Approximate values from a learned model for real and hypothetical materials (not calculations)

We ran ML-r2SCAN with HSE06 band edges on the Pd₂B/6H-SiC(000-1) contact (remark: this method failed a lab check) and found that its barrier height ΦBp is 2.02 eV.